These calculated values have been blurred a little, so none is exact

baddeleyite-type HfO2, vacancy on the Hf sublattice paired with a single O vacancy at nearest-neighbour distance
functional: approximate HSE06
remark: the host may rearrange around v_Hf–v_O(+2); a lower state of v_Hf–v_O(+2) may be missing; the host may rearrange around v_Hf(0)
binding energy associated with v_Hf(0) + v_O(+2) → v_Hf–v_O(+2): 0.68 eV